Crystal, Symmetry, System, Functional, Remark, Result
trigonal HoNa₃N₂, P-3m1, V_{N}, ML-r²SCAN with HSE06 band edges, further charges may be stable; 4f levels left out, trap level Et − Ev (+1/0) 1.72 eV
PbSbTeSeI, Pnma, (201) surface, ML-r²SCAN+rVV10, -, E_surf 0.27 J/m2
La3AuN, P4mm, -, ML-r²SCAN+rVV10, -, ΔEf -0.99 eV atom⁻¹
monoclinic TiPtTe₂, P2₁/m, "neutral V_{Pt}, μ_Pt at the Pt-rich limit", ML-r2SCAN, -, ΔEf 0.84 eV
orthorhombic TiZrLi₂Rb₂S₆, Amm2, absolute temperature 300 K, ML-r2SCAN, -, kL (no isotope scattering) 1.25 W/m-K
In0.1875Ga0.8125As0.1875Sb0.8125/Al0.625Ga0.375As0.375Sb0.625 on InAs(001), -, -, ML-HSE06 with spin–orbit coupling, this method failed a lab check, conduction band lineup (Al₀.₆₂₅Ga₀.₃₇₅As₀.₃₇₅Sb₀.₆₂₅ measured from In₀.₁₈₇₅Ga₀.₈₁₂₅As₀.₁₈₇₅Sb₀.₈₁₂₅) 0.52 eV
Bi(0001) in contact with baddeleyite-type ZrO₂(111), -, -, ML-r²SCAN+rVV10 with HSE06 band edges, -, electron Schottky barrier 1.42 eV
tetragonal Ga₄BaSb₂O₁₂ (121), I4/m, from the bulk band edges, ML-r2SCAN, -, VBM depth below vacuum 7.52 eV
K3Na9Nb4Te4S12, P-43m, -, ML-HSE06, -, electronic part of the relative permittivity (εel) 3.54
non-crystalline Si₀.₆₆Al₀.₂₃La₀.₁₁O₁.₈₃, -, -, ML-r2SCAN, a learned potential made the glass, per-atom formation energy -3.05 eV atom⁻¹
ScReMn2Fe6Sn2, P-4m2, -, ML-rVV10, -, predicted VBM–CBM gap 0.00 eV
tetragonal Ta₆Sc₂Mg₃Si₄, I4/mcm, -, ML-r²SCAN+rVV10, -, bulk modulus B0 111 GPa
ML BiOI on an Ag(100) electrode, -, -, ML-r²SCAN+rVV10, -, unrelaxed W_sep 0.50 J/m2
Pd8AuAl2, C2/m, (310) surface, ML-r2SCAN, -, r2SCAN-calculated adsorption energy E_ads for NH₃ -1.04 eV
"a-SiO₂/a-HfO₂ (oxide layer: 50% Ba + 50% Lu, 10.9×10¹⁴ cations/cm²)", -, -, ML-r2SCAN, a learned potential made the glass; this method failed a lab check; the HfO2 is largely crystalline, shift in threshold voltage -0.869 V
ZrO₂ with a crystalline IrW metal gate, -, -, ML-r2SCAN, a learned potential made the glass; this method failed a lab check, eWF 4.37 eV
orthorhombic PdNbTe₅ (101), Pnma, -, ML-r²SCAN+rVV10, -, E_vac − EF 4.84 eV
trigonal SnCa₂Br₆, P-31m, -, ML-r²SCAN+rVV10, -, hole mass 1.06 mₑ
Li2B, Pnnm, (010) surface, ML-PBEsol, -, E_vac − EF 2.78 eV
hexagonal VAlB₄, P6/mmm, -, ML-r2SCAN, -, intraband plasma energy at the r2SCAN level 4.04 eV
cubic AlLa₃N, Pm-3m, "neutral V_{N}, μ_N at the N-rich limit", ML-r2SCAN, -, ΔEf 4.00 eV
monoclinic LiNa₅B₆O₁₂, C2, -, ML-HSE06, -, predicted VBM–CBM gap 6.17 eV
"HfO₂ with a largely disordered BeIr metal gate, with 2 interfacial O atoms per nm²", -, -, ML-r2SCAN, a learned potential made the glass; this method failed a lab check, eWF 4.45 eV
amorphous Si68B32 oxynitride with 10% N, -, -, ML-r²SCAN+rVV10, a learned potential made the glass, Young's modulus of elasticity 60 GPa
amorphous Sb95Sc5 oxynitride with 8% N, -, -, ML-r2SCAN, a learned potential made the glass, predicted band gap including tail states 2.21 eV
Co(0001) in contact with Li₂O(110), -, -, ML-r²SCAN+rVV10 with HSE06 band edges, -, electron Schottky barrier 3.47 eV
trigonal ZnP, P-3m1, -, ML-r²SCAN+rVV10, -, shear modulus 37.0 GPa
amorphous La54Ti26Sb20 oxide, -, -, ML-r2SCAN, a learned potential made the glass, predicted band gap including tail states 3.57 eV
monoclinic Ca₂S₂Ga, C2/c, "Ga_S + S_Ga antisite pair, charge: 0", ML-r2SCAN, -, antisite pair formation energy (nearby sites) 3.15 eV
cubic Au₃Y₃Sb₄, I-43d, Hᵢ, ML-r²SCAN with HSE06 band edges, further charges may be stable, trap level Et − Ev (+1/0) 0.91 eV
amorphous Hf63Zn37 oxynitride with 37% N, -, -, ML-r2SCAN, a learned potential made the glass, zero-frequency dielectric constant 21.1
SnMoO3, R3m, -, ML-r2SCAN, without LO-TO splitting, highest optical phonon frequency at Γ 674 cm-1